Q: What does ML-r2SCAN+U give for FrNiO₂ (space group C2/m, monoclinic)?
A: The hole mass is 4 m_e.

Q: What does ML-r2SCAN with HSE06 band edges give for InBi/AlGaSb₂(110) (remark: this method failed a lab check)?
A: The electron barrier is 0.6 eV.

Q: What does ML-r2SCAN+rVV10 give for a (01-1) slab of Cs₄Te₂Se₃O (space group P1, triclinic)?
A: The surface energy is 0.3 J/m².

Task: estimate the ML-r2SCAN meta-GGA result for ScNi₂Ga/ZnS(001).
Answer: interface energy -0.5 J/m²

Task: estimate the ML-r2SCAN meta-GGA result for BaSnWO₆ (space group P2/m, monoclinic).
Answer: hole mass 3.2 m_e

Q: What does ML-r2SCAN+rVV10 give for Tb2SeS (space group I41/amd)?
A: The plasma frequency is 5.5 eV.

Task: estimate the ML-r2SCAN+U result for CsAlPO₄·6H₂O (space group Imm2, orthorhombic).
Answer: estimated band gap 5.1 eV

Q: What does ML-r2SCAN meta-GGA give for ThRh₃B (space group Pm-3m, cubic)?
A: The bulk modulus is 205 GPa.

Q: What does ML-r2SCAN with HSE06 band edges give for a scandium dopant on a tin site in Ta₂RuPtSn₂ (space group I-42d, tetragonal) (remark: further charges may be stable)?
A: The transition level above valence band (+1/0) is 0.1 eV.

Task: estimate the ML-r2SCAN+rVV10 result for the (210) surface of Hg5Sb2Te4 (space group Pnma).
Answer: surface energy 0.3 J/m²

Q: What does ML-r2SCAN meta-GGA give for a (01-12) slab of CuDyO₂ (space group R-3m, rhombohedral) (from the bulk band edges) (remark: 4f levels left out)?
A: The ionization energy is 4.7 eV.

Task: estimate the ML-r2SCAN with HSE06 band edges result for CuSe₂/3C-SiC(001) (remark: this method failed a lab check).
Answer: electron barrier 0.1 eV

Task: estimate the ML-r2SCAN and PBEsol+U result for Zn₂AlRh₃S₈ (space group R-3m, rhombohedral).
Answer: static dielectric constant 13

Q: What does ML-r2SCAN and r2SCAN+rVV10 give for LiCu₂VS₄ (space group P-42m, tetragonal)?
A: The electronic permittivity is 5.5.

Task: estimate the ML-HSE06 hybrid DFT result for NiMn2WO6 (space group R3).
Answer: electronic permittivity 5.1

Task: estimate the ML-r2SCAN+rVV10 with HSE06 band edges result for a gallium dopant on a zinc site in ZnCdTe₂ (space group Pmn2₁, orthorhombic) (remark: further charges may be stable).
Answer: transition level above valence band (+1/0) 1.6 eV